Compound & Space group & Method & Remark & ω_max(Γ) [cm⁻¹] \\
\hline
La4ScCoAl2O12 & #148 & ML-r²SCAN & without LO-TO splitting & 763 \\
Nd2Ti2O7 & #227 & ML-r²SCAN & without LO-TO splitting & 760 \\
Ga4SbAg3 & #215 & ML-r²SCAN+rVV10 & without LO-TO splitting & 185 \\
FeCO3 & C2/c & ML-r²SCAN+U & without LO-TO splitting & 1465 \\